Compound & Symmetry & Case & Method & Remark & Result \\
\hline
PrTaO4 & C2/c & (11-1) surface, from the bulk band edges & ML-DFT (r2SCAN) & 4f levels left out & ionization potential (IP) 5.46 eV \\
junction between Ba0.5Pb0.5Zr0.25Hf0.75O3 and SrHfO3 on a (001) BiAl0.25Sc0.75O3 substrate & - & - & an ML model of a dielectric-dependent hybrid+SOC & this method failed a lab check & ΔE$_{c}$ (SrHfO$_{3}$ relative to Ba$_{0.5}$Pb$_{0.5}$Zr$_{0.25}$Hf$_{0.75}$O$_{3}$) 1.45 eV \\
amorphous Zr-Hf-La-O (cation ratio Zr:Hf:La = 49:42:9) & - & - & ML-DFT (r2SCAN) & a learned potential made the glass & static dielectric constant 22.1 \\
AuCaSi$_{3}$Sr & No. 69 & - & ML-DFT (r2SCAN) & - & plasma frequency 1.88 eV \\